Estimated by a model fitted to DFT

Within estimated r2SCAN+rVV10, Cu(111)/YF3(111) (β-YF3 type) (remark: this method failed a lab check: a work of adhesion's change between two substrates) is found to have a work of interfacial separation per unit area of 0.53 J/m^2.
the Ag3AsS3(11-20) (R3c)/Cu2CdGeTe4(001) (I-42m) interface was studied in estimated r2SCAN+rVV10, where its interface separation energy equals 0.69 J/m^2.
the NiSi2(111) (Fm-3m)/Al5C3N(0001) (P63/mmc) interface was studied in estimated r2SCAN+rVV10 (remark: this method failed a lab check: work of separation), where its interface separation energy equals 0.99 J/m^2.
the CaSnO3(01-12) (R-3)/Li2CeN2(0001) (P-3m1) interface was studied in estimated r2SCAN+rVV10, where its interface separation energy equals 1.12 J/m^2.
the PtSi(101) (Pnma)/Ag2BaSnS4(100) (I222) interface was studied in estimated r2SCAN+rVV10 (remark: this method failed a lab check: work of separation), where its interface separation energy equals 1.13 J/m^2.
Within estimated r2SCAN+rVV10, Fm-3m ScS(100) on P4/nmm HfSiS(001) is found to have an interface separation energy of 1.27 J/m^2.
Within estimated r2SCAN+rVV10, V(110)/TiC(001) (rock salt type) (remark: this method has passed no lab check, and failed one on pairs that react) is found to have a work of interfacial separation per unit area of 4.33 J/m^2.
Fm-3m Pt(110) on Fm-3m TaN(100) was studied in estimated r2SCAN+rVV10, where its interface separation energy equals 3.83 J/m^2.
Fm-3m LaTe(100) on P4/mmm Ba2Nb5O9(001) was studied in estimated r2SCAN+rVV10, where its interface separation energy equals 1.16 J/m^2.
the PtIn2(111) (Fm-3m)/InGaO3(10-10) (P63/mmc) interface was studied in estimated r2SCAN+rVV10 (remark: this method failed a lab check: work of separation), where its interface separation energy equals 1.11 J/m^2.
Within estimated r2SCAN+rVV10, the NbIr(110) (P4/mmm)/Ba3As2O8(01-12) (R-3m) interface (remark: this method failed a lab check: work of separation) is found to have an interface separation energy of 1.28 J/m^2.
Within estimated r2SCAN+rVV10, Fm-3m RbCl(110) on P-3m1 Pr2O2Se(01-11) is found to have an interface separation energy of 0.36 J/m^2.
Within estimated r2SCAN+rVV10, the NbC(100) (Fm-3m)/SrZrN2(10-14) (R-3m) interface (remark: this method failed a lab check: work of separation) is found to have an interface separation energy of 1.13 J/m^2.
Within estimated r2SCAN+rVV10, the YRh2(111) (Fd-3m)/ThN(111) (Fm-3m) interface is found to have an interface separation energy of 3.03 J/m^2.
Within estimated r2SCAN+rVV10, the InP(110) (F-43m)/LiTa3O8(110) (C2/c) interface is found to have an interface separation energy of 0.45 J/m^2.
Within estimated r2SCAN+rVV10, the CaAg(111) (Cmcm)/NbN(10-12) (P-6m2) interface is found to have an interface separation energy of 3.09 J/m^2.